Machine-learning estimates, not calculations

crystal & theory & remark & work of separation per unit area [J m⁻²] \\
\hline
Pm-3m MgAg(111) on P63mc PbI2(0001) [4H polytype] & surrogate r2SCAN+rVV10 & this method failed a lab check: work of separation & 0.32 \\